Q: What does ML-r2SCAN+rVV10 give for the titanium nitride (110)/phosphorene monolayer junction?
A: The unrelaxed W_sep is 2.0 J m⁻².

Task: estimate the ML-r2SCAN+rVV10 with HSE06 band edges result for Fm-3m HfO2(111) on P63mc AlN(11-20).
Answer: valence band offset of the film with respect to the substrate -0.8 eV

Task: estimate the ML-DFT-r2SCAN result for orthorhombic CaYAgSe₂S (Cmcm).
Answer: isotopically pure average lattice thermal conductivity at 300 K (r2SCAN, BTE) 1.3 W m⁻¹ K⁻¹

Q: What does ML-r2SCAN+rVV10 give for potassium (110)/V-terminated A15-structured trivanadium silicide (001) (remark: this method failed a lab check)?
A: The ideal work of separation is 1.1 J m⁻².